Estimated by a model fitted to DFT

When the interstitial Ta atom carrying total charge +2 in WS2 in P63/mmc (bulk 2H) is calculated with surrogate r2SCAN, the rate-limiting migration barrier is 1.4 eV.
We ran ML-estimated r2SCAN on Sn interstitial with charge 0 in AlAs (zinc-blende) and found that its energy barrier for diffusion (excluding formation) is 1.15 eV.